These calculated values have been blurred a little, so none is exact

According to approximate HSE06, the (Sc_Si–V_Si) defect complex in 4H-silicon carbide (remark: Sc_Si–v_Si(-1) can rearrange into a lower defect; Sc_Si–v_Si(-2) can rearrange into a lower defect; Sc_Si–v_Si can rearrange into a lower defect) has a (-1/-2) defect level above the top of the valence band of 2.16 eV.
According to approximate HSE06, the (Be_Ga–F_N) defect complex in gallium nitride (GaN) has a binding energy Eb (energy cost of separating the pair) for Be_Ga′ + F_N•• ⇌ (Be_Ga-F_N)• of 1.88 eV.
According to approximate HSE06, Si_P in gallium phosphide (GaP) has a (0/-1) defect level below the bottom of the conduction band of 2.09 eV.
According to approximate HSE06, N on O's site next to N on O's site in wurtzite ZnO in P63mc has a binding energy Eb (energy cost of separating the pair) for EF = Ev + Eg/2 of 1.94 eV.